Formula  Method  Remark  Work of separation W_sep [J/m2]
Sc2C(0001) grown on LiI(100)  ML-r²SCAN+rVV10  this method failed a lab check  0.66
F-43m CuCl(110) on P63/mmc NiAs(10-11)  ML-r²SCAN+rVV10  this method failed a lab check  0.97
rhombohedral Ga2O3(01-12) grown on AlN(0001)A, coincidence cell 3  ML-r²SCAN+rVV10  this method failed a lab check  3.80
Fe(110) grown on PbBr2(001)  ML-r²SCAN+rVV10  this method failed a lab check  1.03
Nb4O5(100) grown on PdTe2(0001), coincidence cell 2  ML-r²SCAN+rVV10  this method failed a lab check  2.11
Y2BiO2(103) grown on V2Se9(110)  ML-r²SCAN+rVV10  this method failed a lab check  0.86
P-62m NaO(10-10) on Fd-3m Si(110)  ML-r²SCAN+rVV10  this method failed a lab check  2.81
InGaO3(11-20) grown on GeS(100)  ML-r²SCAN+rVV10  this method failed a lab check  0.88
RbErO2(10-11) grown on monoclinic Al2O3(100)  ML-r²SCAN+rVV10  this method failed a lab check  0.66
BiFeO3(11-20) grown on Cu(111), coincidence cell 3  ML-r²SCAN+rVV10  this method failed a lab check  1.74
I-42d CdSnAs2(101) on Fm-3m PaAs(100)  ML-r²SCAN+rVV10  this method failed a lab check  1.28
MgAu(111) grown on MgF2(110)  ML-r²SCAN+rVV10  this method failed a lab check  0.65
ZrSe3(001) grown on AcCl3(10-10)  ML-r²SCAN+rVV10  this method failed a lab check  0.21
monoclinic MoTe2(001) grown on Ta3Al2C(100)  ML-r²SCAN+rVV10  this method failed a lab check  1.43
I4/mcm Ta2Ni(110) on P63mc InN(11-20)  ML-r²SCAN+rVV10  this method failed a lab check  3.98
P63/mmc InGaO3(11-20) on Fm-3m Cs2PtCl6(110)  ML-r²SCAN+rVV10  this method failed a lab check  0.34
Cm AlGa3N4(010) [wurtzite (11-20)] on R-3m TlBiTe2(10-14)  ML-r²SCAN+rVV10  this method failed a lab check  0.75
NiGe(011) grown on IrSb3(110)  ML-r²SCAN+rVV10  this method failed a lab check  1.97
Fm-3m PbS(110) on F-43m CdTe(100)  ML-r²SCAN+rVV10  this method failed a lab check  0.54
Li3TaO4(001) grown on BaSrTi2O6(110) [perovskite (100)]  ML-r²SCAN+rVV10  this method failed a lab check  2.18
Ni2Si(101) grown on SrMg2As2(0001)  ML-r²SCAN+rVV10  this method failed a lab check  1.70
CaO(100) grown on SrIn2O4(100)  ML-r²SCAN+rVV10  this method failed a lab check  1.35
Sr3P4(100) grown on GeSb2Te4(0001)  ML-r²SCAN+rVV10  this method failed a lab check  0.48
Ru2Si(001) grown on Er2O2Se(01-11)  ML-r²SCAN+rVV10  this method failed a lab check  1.33
I4/mmm MoSi2(101) on P63/mmc InSe(0001)  ML-r²SCAN+rVV10  this method failed a lab check  0.36
TiGe2(111) grown on HfN(100)  ML-r²SCAN+rVV10  this method failed a lab check  1.90
Ca2ZnN2(001) grown on NaF(100)  ML-r²SCAN+rVV10  this method failed a lab check  0.47
cubic SrZrO3(100) grown on TiO2(100) (P4_2/mnm)  ML-r²SCAN+rVV10  this method failed a lab check  1.40
ZrW2(100) grown on CaF2(111)  ML-r²SCAN+rVV10  this method failed a lab check  0.92
Pnma NdScO3(100) on P4mm SrSnO3(110)  ML-r²SCAN+rVV10  this method failed a lab check  3.02
Nb(110) grown on Cs2PtC2(10-10), coincidence cell 2  ML-r²SCAN+rVV10  this method failed a lab check  0.42
Sb(0001) grown on t-ZrO2(001)  ML-r²SCAN+rVV10  this method failed a lab check  0.32